Q: What does ML-r2SCAN meta-GGA give for MoCr$_2$MnAl$_2$ [No. 99]?
A: The absorptive part of the interband relative permittivity at 2 eV is 26.

Q: What does ML-r2SCAN meta-GGA give for Zn$_6$NiCN [No. 164]?
A: The absorptive part of the interband relative permittivity at 2 eV is 16.

Q: What does ML-r2SCAN meta-GGA give for ReB$_2$ [No. 194]?
A: The absorptive part of the interband relative permittivity at 2 eV is 7.

Task: estimate the ML-r2SCAN meta-GGA result for Zn$_5$Ga$_3$ [No. 119].
Answer: absorptive part of the interband relative permittivity at 2 eV 19

Q: What does ML-r²SCAN+rVV10 give for Ba3Mg [Cmcm]?
A: The absorptive part of the interband relative permittivity at 2 eV is 8.

Q: What does ML-r2SCAN meta-GGA give for ZrCu$_7$ [No. 225]?
A: The absorptive part of the interband relative permittivity at 2 eV is 22.

Task: estimate the ML-r2SCAN meta-GGA result for La$_3$IrPd$_2$ [No. 65].
Answer: absorptive part of the interband relative permittivity at 2 eV 21

Q: What does ML-r2SCAN meta-GGA give for NbTc$_2$Ni$_9$ [No. 123]?
A: The absorptive part of the interband relative permittivity at 2 eV is 39.

Q: What does ML-r2SCAN meta-GGA give for CaRh$_3$SnMg [No. 187]?
A: The absorptive part of the interband relative permittivity at 2 eV is 16.

Q: What does ML-r2SCAN meta-GGA give for Ba$_2$Pt$_3$FeSn$_4$ [No. 107]?
A: The absorptive part of the interband relative permittivity at 2 eV is 14.

Q: What does ML-r2SCAN meta-GGA give for Ta$_6$WRu$_5$ [No. 71]?
A: The absorptive part of the interband relative permittivity at 2 eV is 28.

Q: What does ML-r2SCAN meta-GGA give for WSnAl [P3m1]?
A: The absorptive part of the interband relative permittivity at 2 eV is 16.

Task: estimate the ML-r2SCAN meta-GGA result for Hf3TiRu2 [P4/mmm].
Answer: absorptive part of the interband relative permittivity at 2 eV 23

Q: What does ML-r2SCAN meta-GGA give for La$_6$Zn$_7$CuPd$_2$ [No. 191]?
A: The absorptive part of the interband relative permittivity at 2 eV is 16.

Task: estimate the ML-r2SCAN meta-GGA result for SrIn$_2$Al$_2$ [No. 139].
Answer: absorptive part of the interband relative permittivity at 2 eV 31

Q: What does ML-r2SCAN meta-GGA give for Y8Sn2In [C2/m]?
A: The absorptive part of the interband relative permittivity at 2 eV is 16.

Task: estimate the ML-r2SCAN meta-GGA result for Y$_{12}$CuBi$_2$SeS$_8$ [No. 55].
Answer: absorptive part of the interband relative permittivity at 2 eV 6.1

Task: estimate the ML-r2SCAN meta-GGA result for CaY$_7$Al$_5$ [No. 44].
Answer: absorptive part of the interband relative permittivity at 2 eV 18

Q: What does ML-r2SCAN meta-GGA give for LaPd$_4$Zn$_6$ [No. 187]?
A: The absorptive part of the interband relative permittivity at 2 eV is 12.

Q: What does ML-r²SCAN+rVV10 give for TaS$_3$ [No. 11]?
A: The absorptive part of the interband relative permittivity at 2 eV is 5.7.

Q: What does ML-r2SCAN meta-GGA give for PrAgGe [No. 189]?
A: The absorptive part of the interband relative permittivity at 2 eV is 20.

Task: estimate the ML-r2SCAN meta-GGA result for SnGe$_5$SbAs$_3$ [No. 187].
Answer: absorptive part of the interband relative permittivity at 2 eV 17

Task: estimate the ML-r2SCAN meta-GGA result for Ag$_3$Au$_4$In [No. 139].
Answer: absorptive part of the interband relative permittivity at 2 eV 5.1

Task: estimate the ML-r2SCAN meta-GGA result for Al$_4$SiSn$_{21}$Br$_2$ [No. 71].
Answer: absorptive part of the interband relative permittivity at 2 eV 20

Task: estimate the ML-r2SCAN meta-GGA result for UIrGa$_5$ [No. 123].
Answer: absorptive part of the interband relative permittivity at 2 eV 21

Task: estimate the ML-r2SCAN meta-GGA result for WNi9Ge2 [P4/mmm].
Answer: absorptive part of the interband relative permittivity at 2 eV 29

Task: estimate the ML-r2SCAN meta-GGA result for BaZn2P2 [I4/mmm].
Answer: absorptive part of the interband relative permittivity at 2 eV 3.7

Q: What does ML-r2SCAN meta-GGA give for Ta$_4$MnNb$_7$Ir$_6$Ru$_6$ [No. 115]?
A: The absorptive part of the interband relative permittivity at 2 eV is 29.

Task: estimate the ML-r2SCAN meta-GGA result for Zr$_2$Co$_2$Cu$_2$InAl [No. 115].
Answer: absorptive part of the interband relative permittivity at 2 eV 16

Q: What does ML-r2SCAN meta-GGA give for Mg$_2$In$_9$Cu$_6$Ni$_2$ [No. 123]?
A: The absorptive part of the interband relative permittivity at 2 eV is 22.

Task: estimate the ML-r2SCAN meta-GGA result for Sr7Al12Ga4AgAu16 [P-4m2].
Answer: absorptive part of the interband relative permittivity at 2 eV 14

Task: estimate the ML-r2SCAN meta-GGA result for La$_2$Pd$_5$Ge [No. 107].
Answer: absorptive part of the interband relative permittivity at 2 eV 16